Estimated by a model fitted to DFT

ML-predicted HSE06 run on monoclinic ZrO2, first-neighbour pair formed by the Li interstitial and a single Zr atom replacing O (remark: shallow levels aren't counted) finished: ε(+1/0) above the valence band maximum = 4.38 eV
ML-estimated HSE06 run on diamond (C), P on C's site next to interstitial H (remark: shallow levels aren't counted) finished: energy of the +1/0 transition above the valence band top = 2.22 eV
ML-predicted HSE06 run on rutile SnO2 in P42/mnm, B on Sn's site next to Ge on Sn's site (remark: shallow levels aren't counted) finished: location of ε(+1/0) above the valence band edge = 0.6 eV
estimated HSE06 run on beta-Ga2O3, first-neighbour pair formed by the Nb_Ga substitutional defect and S occupying one O site (remark: shallow levels aren't counted) finished: transition level above valence band (+2/+1) = 2.71 eV
surrogate HSE06 run on theta-Al2O3, nearest-neighbor pair of Hf in place of one Al atom and As in place of one O atom (remark: shallow levels aren't counted) finished: thermodynamic +2/+1 level above the valence band = 1.84 eV
estimated HSE06 run on α-quartz SiO2, Ga on Si's site next to Li on Si's site (remark: shallow levels aren't counted) finished: -1/-2 level relative to the VBM = 3.36 eV
surrogate HSE06 run on zinc-blende InP, complex of Zr in place of one In atom and a V_P vacancy (remark: shallow levels aren't counted) finished: E(0/-1) − E_VBM = 1.35 eV
ML-predicted HSE06 run on ferroelectric orthorhombic HfO2, Cr_i interstitial beside scandium replacing a hafnium atom (remark: shallow levels aren't counted) finished: -2/-3 ionization level above the VBM = 5.52 eV